A fitted model's guesses for known or invented materials (not calculations):

With ML-r2SCAN+rVV10, we obtain for amorphous Zn71Bi29 oxide (remark: a learned potential made the glass) a mass density of 6.85 g cm⁻³.
Calculations on amorphous Hf57W22Lu13Cu8 oxide with ML-r2SCAN+rVV10 (remark: a learned potential made the glass) yield a mass density of 8.24 g cm⁻³.